Within ML-r2SCAN+rVV10, MnTe2Se5 (No. 139) is found to have a predicted band gap of 0.00 eV.

amorphous Si9S52Te39 was studied in ML-r2SCAN+D3 (remark: a learned potential made the glass), where its predicted gap without tail states equals 1.27 eV.

Within ML-r2SCAN+rVV10, from the Fermi surface, AuLa4SeS2 (No. 10) is found to have a mean plasma frequency of 2.60 eV.

Sr3LuAl3O9 (No. 148) (temperature: 300) was studied in ML-r2SCAN, where its mean lattice thermal conductivity with one isotope of each element at 300 K by the Boltzmann equation in r2SCAN equals 1.44 W/(m K).